Estimates, from a fitted model

# ML-estimated volume per atom [Å³]; ML-estimated ΔH_f [eV/atom]
Br8O3P2Ti: 28 -1.31
CaF6MgZn: 12.5 -3.58
F5H8N2OTa: 8.8 -1.57
C4Cs3O16Zr: 16.9 -1.49
HfFe: 15.7 -0.29
MgGa9Ni: 17.5 -0.16
H3KO6Si2: 11.7 -2.27
Nd2O12Te3: 13.4 -2.02
F6Li2Sn: 11.1 -2.99
AsCdHNa2O5 (P21/c): 12.9 -1.67
F4InNa: 12.6 -2.87
Br5C3FeS2Se (P-1): 25 -0.14
La4Mg2Tl2Te3Se8: 30 -1.53
La7Rh4Sn13: 25 -0.85
Pr3Ge6Te4: 25 -0.85
F5H4Mn2O2: 10.3 -2.02
AlO6RbSe2: 15.0 -1.82
CdCs2Te2: 45 -1.03
CoO12Pr2Sr2Te2: 13.2 -2.49
Bi6I10Pt: 39 -0.37
F3K2MnO4P: 14.3 -2.61
Ag2N2O3Rb9SbZr2: 28 -1.09
Co5O12Tb3: 10.8 -2.34
Zn2Au: 15.8 -0.21